Learned estimates of DFT results for known or invented materials (not simulated directly):

Task: estimate the ML-r2SCAN and r2SCAN+rVV10 result for MgBaCd2Se4 (I-42m).
Answer: sub-bandgap reflectance 0.168

Q: What does ML-r2SCAN meta-GGA give for Li2Ti6O13 (C2/m)?
A: The sub-bandgap reflectance is 0.135.

Task: estimate the ML-HSE06 hybrid DFT result for Th2SnO6 (C2/m).
Answer: sub-bandgap reflectance 0.116

Q: What does ML-r2SCAN meta-GGA give for Cu2GeP2O7 (I4/m)?
A: The sub-bandgap reflectance is 0.091.

Task: estimate the ML-r2SCAN meta-GGA result for Na3Ac2LaO6 (Pca2_1).
Answer: sub-bandgap reflectance 0.092

Q: What does ML-HSE06 hybrid DFT give for RbMnO4 (Pnma)?
A: The sub-bandgap reflectance is 0.0594.

Q: What does ML-r2SCAN+U give for YMgTiBi2PO10 (P-1)?
A: The sub-bandgap reflectance is 0.129.

Q: What does ML-r2SCAN meta-GGA give for GaAl3P4 (P-43m)?
A: The sub-bandgap reflectance is 0.226.

Q: What does ML-HSE06 hybrid DFT give for Ta2Te4O13 (P-31m)?
A: The sub-bandgap reflectance is 0.124.

Task: estimate the ML-r2SCAN meta-GGA result for ZnGaAlSe4 (I-4).
Answer: sub-bandgap reflectance 0.183

Task: estimate the ML-r2SCAN and r2SCAN+rVV10 result for Cd2Ga3CuSbS8 (I-42m).
Answer: sub-bandgap reflectance 0.225

Task: estimate the ML-r2SCAN meta-GGA result for PbO(SeO4) (C2/c).
Answer: sub-bandgap reflectance 0.105